Neural-network predictions for materials that may not exist

Crystal; Symmetry; Functional; Worst-axis resistivity scaling figure of merit ρ_0 × λ [×10⁻¹⁶ Ω m²]
CaCu₄Ni₈; #139; ML-r2SCAN; 14.7
Ni16Bi3As3Pt6; C2/c; ML-r2SCAN; 32.3
La₆Al₃Cu₂Ni₂Ir₉; #160; ML-r2SCAN; 37.3
PbCoRh2; P4/mmm; ML-r2SCAN; 21.0
HgCe₅S₆; #12; ML-r2SCAN; 57
Ba2Na7Ge; P-4m2; ML-r2SCAN; 93
Ti₁₅Co₂Ni₁₅Sb₈; #143; ML-r2SCAN; 71
Ca2InGe2; P4/mbm; ML-r2SCAN; 25.1